ML estimates for materials that may not exist (not first-principles results)

ML-PBEsol run on Ti3VIn8Mo6 (#21), (201) face finished: surface energy γ = 1.55 J m-2
ML-r²SCAN run on HfWCr (#74), (101) face finished: surface energy γ = 2.97 J m-2
ML-r²SCAN run on ordered Hf1.5Zr0.5Ag (#99), (210) face finished: surface energy γ = 1.92 J m-2
ML-r²SCAN run on BaSn2S4 (#62), (100) face finished: surface energy γ = 0.29 J m-2
ML-r²SCAN+rVV10 run on YbBi5Sb3P5 (#157), (11-20) face finished: surface energy γ = 0.65 J m-2
ML-r²SCAN run on InSbS (#198), (110) face finished: surface energy γ = 0.33 J m-2
ML-r²SCAN run on Li7Zn8 (#71), (011) face finished: surface energy γ = 0.79 J m-2
ML-r²SCAN run on BaRhP (P213), (100) surface finished: surface energy γ = 0.97 J m-2